Surrogate-model predictions

P3121 bismuth phosphate (10-10) on top of F-43m gallium arsenide (110) by surrogate r2SCAN+rVV10 -> ideal work of separation (W_sep) 0.36 J m-2
CuAu(101)/lanthanum scandate (001) (orthorhombic perovskite structure) by surrogate r2SCAN+rVV10 (remark: this method failed a lab check: a work of adhesion's change between two substrates) -> separation work 1.06 J m-2